ML-RPBE predicts that the (311) surface of Cu4HgIn [F-43m] has an adsorption energy of OH by RPBE of 0.14 eV.
ML-RPBE gives the (11-21) facet of PrNTl [P-62m, no. 189] an adsorption energy of N by RPBE of 0.43 eV.
ML-RPBE predicts that the (0001) facet of Sc4Cu2AuZn intermetallic [R-3m, no. 166] has an adsorption energy of N by RPBE of -1.77 eV.
ML-RPBE predicts that the (10-10) facet of YCo3Cu2 intermetallic [P6/mmm, no. 191] has an adsorption energy of N by RPBE of -1.23 eV.
ML-BEEF-vdW, on RPBE's structures gives the (151) surface of BiPtRh2O6 [Cmmm] an adsorption energy of H by BEEF-vdW of -0.88 eV.
an ML model of the study of adsorption in HSE06+D4 (starting from r2SCAN+rVV10's structures) gives the (115) surface of La2MgIn [P4/mmm] an adsorption energy of S by HSE06+D4 of -3.47 eV.
ML-BEEF-vdW, on RPBE's structures gives the (101) facet of Sc4Sn2Co intermetallic [I4/mmm, no. 139] an adsorption energy of O by BEEF-vdW of -2.98 eV.
ML-RPBE gives the (111) facet of La2AuSb (lanthanum gold antimonide) [Cmcm, no. 63] an adsorption energy of H by RPBE of -0.45 eV.
ML-RPBE gives the (001) facet of MnSn4 intermetallic [Fmmm, no. 69] an adsorption energy of C by RPBE of 3.59 eV.
ML-BEEF-vdW, on RPBE's structures gives the (02-21) surface of Ba2Rh3Sn [R-3m] an adsorption energy of S by BEEF-vdW of -2.67 eV.
ML-DFT (r2SCAN) predicts that the (10-12) facet of In2AgPd3Au3 intermetallic [P-3m1, no. 164] has an adsorption energy of H by r2SCAN of -0.19 eV.
ML-RPBE gives the (001) facet of AlGe4Sn3Se4 [P-42m, no. 111] an adsorption energy of O by RPBE of 0.81 eV.
an ML model of the study of adsorption in HSE06+D4 (starting from r2SCAN's structures) predicts that the (010) facet of YPd5Al7 intermetallic [Imm2, no. 44] has an adsorption energy of H by HSE06+D4 of -0.64 eV.
an ML model of the study of adsorption in HSE06+D4 (starting from r2SCAN's structures) predicts that the (10-11) facet of ScAl2Si2 (scandium aluminum silicide) [P-3m1, no. 164] has an adsorption energy of N by HSE06+D4 of -0.87 eV.
ML-RPBE predicts that the (20-1) surface of BaZn8Cu6Pt [C2/m] has an adsorption energy of CO by RPBE of -0.74 eV.
ML-RPBE gives the (11-20) facet of PtSeS [P3m1, no. 156] an adsorption energy of CO by RPBE of -1.18 eV.
ML-RPBE predicts that the (301) facet of Ba2V8O11 (barium vanadium oxide) [I4/mmm, no. 139] has an adsorption energy of OH by RPBE of -1.63 eV.
ML-DFT (r2SCAN) predicts that the (10-10) surface of Mg6PtIn2 [P-62m] has an adsorption energy of O by r2SCAN of -1.89 eV.
ML-DFT (r2SCAN) gives the (311) facet of VCrFeGa intermetallic [F-43m, no. 216] an adsorption energy of CO by r2SCAN of -2.46 eV.
ML-DFT (r2SCAN) predicts that the (010) facet of MgFe2SiC [Cmcm, no. 63] has an adsorption energy of CO by r2SCAN of -1.60 eV.
ML-BEEF-vdW, on RPBE's structures gives the (20-23) facet of TaMoIr6 intermetallic [P-6m2, no. 187] an adsorption energy of S by BEEF-vdW of -2.50 eV.
ML-BEEF-vdW, on RPBE's structures gives the (01-18) facet of ZrCu8Cd3 intermetallic [R3m, no. 160] an adsorption energy of O by BEEF-vdW of -1.42 eV.
an ML model of the study of adsorption in HSE06 (starting from r2SCAN's structures) gives the (110) facet of Y4Mn7Ge6 (yttrium manganese germanide) [Im-3m, no. 229] an adsorption energy of O by HSE06 of -2.54 eV.
ML-RPBE predicts that the (101) facet of YFeSn3 intermetallic [I4mm, no. 107] has an adsorption energy of H by RPBE of -0.23 eV.